Task: estimate the ML-r²SCAN+rVV10 result for tetragonal cesium carbide (Cs2C5) (P42/n).
Answer: density of states effective mass of holes 11.1 m_e

Task: estimate the ML-r2SCAN result for orthorhombic bismuth ruthenium oxide (Bi3RuO7) (C2221).
Answer: density of states effective mass of holes 2.75 m_e

Task: estimate the ML-r²SCAN+rVV10 result for triclinic Zn(SCN)2 (P-1).
Answer: density of states effective mass of holes 4.3 m_e

Task: estimate the ML-r²SCAN+rVV10 result for tetragonal Cs2Ge3SeS8 (P43).
Answer: density of states effective mass of holes 8.1 m_e

Task: estimate the ML-r2SCAN result for trigonal potassium francium chromium oxide (K3FrCr2O8) (P-3m1).
Answer: density of states effective mass of holes 13.3 m_e

Q: What does ML-r2SCAN give for monoclinic sodium yttrium sulfate (P21/m)?
A: The density of states effective mass of holes is 9.3 m_e.

Q: What does ML-r²SCAN+U give for rhombohedral zinc iron scandium oxide (Zn2FeSc3O8) (R-3m)?
A: The density of states effective mass of holes is 5.5 m_e.

Q: What does ML-r2SCAN give for triclinic Ge3ZrO8 (P1)?
A: The density of states effective mass of holes is 7.6 m_e.

Task: estimate the ML-r2SCAN result for orthorhombic rubidium zinc indium fluoride (RbZnInF6) (Imma).
Answer: density of states effective mass of holes 4.3 m_e

Task: estimate the ML-r2SCAN result for rhombohedral zinc metatitanate (R3c).
Answer: density of states effective mass of holes 5.4 m_e

Q: What does ML-r2SCAN give for monoclinic manganese gallium nitride (MnGa35N36) (Cm)?
A: The density of states effective mass of holes is 3.46 m_e.

Task: estimate the ML-r2SCAN result for tetragonal nickel magnesium fluoride (NiMg2F6) (P42/mnm).
Answer: density of states effective mass of holes 20.8 m_e

Task: estimate the ML-r²SCAN+U result for triclinic barium magnesium fluoride (BaMgF6) (P-1).
Answer: density of states effective mass of holes 10.8 m_e

Q: What does ML-r²SCAN+rVV10 give for triclinic SrTl4GeI2Cl6 (P1)?
A: The density of states effective mass of holes is 1.60 m_e.

Q: What does ML-r²SCAN+rVV10 give for orthorhombic barium calcium manganese sulfide (BaCaMnS3) (Cmcm)?
A: The density of states effective mass of holes is 4.9 m_e.

Task: estimate the ML-r²SCAN+rVV10 result for triclinic Hf6O12(O2) (P-1).
Answer: density of states effective mass of holes 5.3 m_e